Ag2Al2GeS6 [C2/m, No. 12] was studied in ML-DFT (r2SCAN), where its elastic tensor component C44 equals 0.8 GPa.
ordered SrMgSc4Al0.5Ga2.5 [P4/mmm, No. 123] was studied in ML-DFT (r2SCAN), where its elastic tensor component C44 equals 47.1 GPa.